Estimated by a model fitted to DFT

orthorhombic Si2N2O, +2 state of Pd on interstitial sites; ML-predicted r2SCAN; migration energy: 0.55 eV
wurtzite gallium nitride, defect pair of a vanadium interstitial defect and a substitutional P impurity at the Ga site; estimated HSE06 hybrid DFT; binding energy (P_{Ga}^•• + vanadium_{i}^• -> (P_{Ga}-vanadium_{i})^•••, energy cost of separating the pair): -0.51 eV
bulk 2H-WSe2, Lu_W-N_Se pair; ML-estimated HSE06 (remark: shallow levels aren't counted); energy of the -1/-2 transition above the valence band top: 0.78 eV
zinc-blende BAs, complex of substitutional As on the B sublattice and Sb in place of one B atom; estimated HSE06; binding energy (positive if they attract) (between neutral defects): 0.22 eV
polar orthorhombic HfO2, W at a site normally held by Hf adjacent to Re on the Hf sublattice; ML-HSE06; defect-pair binding energy for Re_Hf(-1) + W_Hf(0) → Re_Hf–W_Hf(-1): 0.38 eV
bulk 2H-MoS2, Nb_Mo-P_Mo pair; ML-HSE06 (remark: shallow levels aren't counted); ε(-1/-2) − E_V: 0.7 eV
wurtzite AlN, first-neighbour pair formed by a single Ag atom replacing Al and Co at an interstitial site; ML-predicted HSE06 (remark: shallow levels aren't counted); E(+2/+1) − E_VBM: 0.62 eV
corundum (Al2O3), complex of substitutional N on the O site and Se on the O sublattice at nearest-neighbour separation; ML-predicted HSE06 (remark: shallow levels aren't counted); E(+2/+1) − E_VBM: 1.58 eV
4H-SiC, indium in place of one silicon atom next to antimony at a carbon site; estimated HSE06; binding energy when E_F lies at the conduction band's bottom: 0.32 eV
AlAs [F-43m], Re migration by the vacancy mechanism, zinc-blende, on Al's site, paired with a vacancy of Al, charge -3; estimated HSE06; diffusion barrier: 2.33 eV
zinc-blende InP, Ga occupying one In site next to Lu substituting for In; ML-HSE06; equilibrium binding energy at the valence band's top: 0.01 eV
alpha-quartz SiO2 [P3221], Li interstitial beside a K interstitial; ML-HSE06 (remark: shallow levels aren't counted); +2/0 thermodynamic level (from VBM): 5.03 eV
garnet Y3Al5O12, C(i) in charge state -2; ML-HSE06; energy barrier for diffusion (excluding formation): 1.44 eV
TiO2, Be_Ti + V_Ti complex in charge state -6, rutile; ML-estimated r2SCAN; migration enthalpy: 1.47 eV
zircon, ZrSiO4, interstitial Se in the 0 charge state; ML-HSE06; diffusion barrier: 0.38 eV
zinc-blende CdTe, Cl on Te's site next to Ta on Cd's site; ML-predicted HSE06; binding energy associated with Cl_Te(+1) + Ta_Cd(+1) → Cl_Te–Ta_Cd(+2): -0.2 eV
beta-Si3N4 [P63/m], Ga_Si-Li_i pair; ML-estimated HSE06 (remark: shallow levels aren't counted); transition level for 0/-2 relative to the VBM: 5.2 eV
zinc-blende ZnS [F-43m], In_Zn-W_Zn pair; ML-estimated HSE06; neutral complex dissociation energy: 0.7 eV
hexagonal La2O3 [P-3m1], Ti_La-Zn_La pair; ML-estimated HSE06; charge-neutral pair binding energy: 3.41 eV
rutile GeO2, first-neighbour pair formed by a single Cd atom replacing Ge and B occupying one Ge site; ML-HSE06; defect-pair binding energy for B_Ge(0) + Cd_Ge(0) → B_Ge–Cd_Ge(0): 1.14 eV
BN, Ba on interstitial sites in the +2 charge state, hexagonal; surrogate r2SCAN; migration enthalpy: 0.48 eV
HfZrO4 [Pc], single O interstitial next to Mg substituting for Hf, an ordered alloy; surrogate HSE06 (remark: shallow levels aren't counted); +1/0 level relative to the VBM: 0.84 eV
rock-salt MgO, +2 state of Pt_int; surrogate r2SCAN; migration barrier: 1.19 eV
InGaZnO4 [P2/m], Zr occupying one In site as a nearest neighbour of the Ta_Ga substitutional defect, an ordered alloy; surrogate HSE06; binding energy of the pair in charge state +3: -0.34 eV
wurtzite ZnO, Re on interstitial sites with charge +4; ML-estimated r2SCAN; migration barrier: 1.39 eV
beta-Ga2O3 [C2/m], Ag substituting for Ga and one Zr atom in place of a host Ga atom side by side; ML-predicted HSE06; association energy for Ag_Ga(+1) + Zr_Ga(+1) → Ag_Ga–Zr_Ga(+2): -0.19 eV
diamond, Be on C's site next to Be on C's site; estimated HSE06 (remark: shallow levels aren't counted); 0/-1 ionization level above the VBM: 1.9 eV
rhombohedral LaAlO3, Sc on La's site next to Ti on Al's site; ML-estimated HSE06 (remark: shallow levels aren't counted); energy of the +2/+1 transition above the valence band top: 0.08 eV
zinc-blende GaP [F-43m], first-neighbour pair formed by Na occupying one Ga site and Cl substituting for P; surrogate HSE06; binding energy of the -1 complex: 1.59 eV
Ge [Fd-3m], Sn on Ge moving with a neighbouring V_Ge in charge state -2, diamond-cubic; ML-predicted r2SCAN; activation energy for migration: 1.07 eV
alpha-SnO, substitutional Na on the Sn sublattice paired with Zr on the Sn site; ML-predicted HSE06; binding energy (positive if they attract) (between neutral defects): 0.1 eV
silicon, interstitial C next to interstitial Li; ML-estimated HSE06; binding energy for C_i(-1) + Li_i(+1) → C_i–Li_i(0): 1.21 eV